Machine-learning estimates

Compound; Theory; Remark; Electron barrier from the first layer into the second [eV]
KxAg1−xNbO3 (x = 0.5)/BiLuO3 interface, strained to PbHfO3 (001); an ML model of a dielectric-dependent hybrid + SOC; this method failed a lab check; 1.5
β-Al0.25Ga1.75O3/β-Al1.25In0.25Ga0.5O3 on β-Al0.5In0.25Ga1.25O3(−201); an ML model of a dielectric-dependent hybrid + SOC; this method failed a lab check; 0.6